Ba3Ti6Cr3Ge2 (space group Imma) by ML-r2SCAN -> mean linear thermal expansion at 300 K 13 ppm/K
Pt3Pd9ZrCa3 (space group Pm-3m) by ML-r2SCAN -> mean linear thermal expansion at 300 K 13 ppm/K
Al3Mn (space group Pm-3m) by ML-r2SCAN -> mean linear thermal expansion at 300 K 16 ppm/K
Al16SiS15 (space group I-43m) by ML-r2SCAN, quasi-harmonic to first order -> mean linear thermal expansion at 300 K by r2SCAN 6 10⁻⁶/K
Rh4Sn4YCa5Ba (space group Cmmm) by ML-r2SCAN, quasi-harmonic to first order -> mean linear thermal expansion at 300 K by r2SCAN 14 10⁻⁶/K
BeFeWB2 (space group P4mm) by ML-r2SCAN -> mean linear thermal expansion at 300 K 6 ppm/K
Ga8Co4La (space group I4/mmm) by ML-r2SCAN, quasi-harmonic to first order -> mean linear thermal expansion at 300 K by r2SCAN 16 10⁻⁶/K
Rh2SrF8 (space group I422) by ML-r2SCAN, quasi-harmonic to first order -> mean linear thermal expansion at 300 K by r2SCAN 13 10⁻⁶/K
RuYO3 (space group R-3c) by ML-r2SCAN+U -> mean linear thermal expansion at 300 K 6 ppm/K
IrNiCu2O6 (space group P1) by ML-r2SCAN -> mean linear thermal expansion at 300 K 8 ppm/K
Ca2Rh2Si2B (space group P-1) by ML-r2SCAN, quasi-harmonic to first order -> mean linear thermal expansion at 300 K by r2SCAN 10 10⁻⁶/K
Be3MgSe4 (space group I-42m) by ML-r2SCAN, quasi-harmonic to first order -> mean linear thermal expansion at 300 K by r2SCAN 8 10⁻⁶/K
Hf6Sn3GePb2O22 (space group P2/c) by ML-r2SCAN -> mean linear thermal expansion at 300 K 6 ppm/K
Si15O8N14 (space group Pc) by ML-r2SCAN, quasi-harmonic to first order -> mean linear thermal expansion at 300 K by r2SCAN 1 10⁻⁶/K
V6SiC3 (space group P21/m) by ML-r2SCAN, quasi-harmonic to first order -> mean linear thermal expansion at 300 K by r2SCAN 6 10⁻⁶/K
Ir2Hg3CuFe (space group C2) by ML-r2SCAN, quasi-harmonic to first order -> mean linear thermal expansion at 300 K by r2SCAN 16 10⁻⁶/K
MgIn2Sn3 (space group Cmmm) by ML-r2SCAN -> mean linear thermal expansion at 300 K 24 ppm/K
Ni3Ga2 (space group Cmce) by ML-r2SCAN, quasi-harmonic to first order -> mean linear thermal expansion at 300 K by r2SCAN 13 10⁻⁶/K
Ga2Zn6Mg (space group Immm) by ML-r2SCAN -> mean linear thermal expansion at 300 K 23 ppm/K
cobalt dioxide (space group Pbcn) by ML-r2SCAN, quasi-harmonic to first order -> mean linear thermal expansion at 300 K by r2SCAN 6 10⁻⁶/K
titanium monocarbide (space group Fm-3m) by ML-r2SCAN, quasi-harmonic to first order -> mean linear thermal expansion at 300 K by r2SCAN 6 10⁻⁶/K
LuHfC2 (space group R-3m) by ML-r2SCAN -> mean linear thermal expansion at 300 K 6 ppm/K
RuSb4 (space group C2/c) by ML-r2SCAN, quasi-harmonic to first order -> mean linear thermal expansion at 300 K by r2SCAN 7 10⁻⁶/K
lanthanum gallate (space group Pcca) by ML-r2SCAN, quasi-harmonic to first order -> mean linear thermal expansion at 300 K by r2SCAN 6 10⁻⁶/K